Note: every value here is a machine-learned estimate of the named method's result; none was calculated or measured. Some random noise has been added.

For the interfacial segregation energy for one molybdenum atom in an interstitial position at the Si(001) face beneath a layer of Y5Ge3 (remark: an idealized interface), the ML-predicted r²SCAN value is -1.9 eV.
The value we adopt for the ML-predicted HSE defect binding energy (pair and separate parts all uncharged, positive means bound) of the aluminum adatom and an added molybdenum atom on top of the layer side by side in 1L MoS2 is 1.2 eV.
For Mo(110) on Ta3N5(110) with 10.7 atoms/nm² of sulfur trapped beneath the film (remark: this method failed its lab check), the relaxed work of separation (impurity left on the energetically preferred surface) at the ML-predicted r²SCAN+rVV10 level of theory is 0.6 J/m².
Result for the vacancy-centred SeAlV cluster in Ge (germanium), ML-predicted HSE level, overall cluster binding energy (all species neutral, positive when more stable than the fully separated parts): about 3.05 eV.
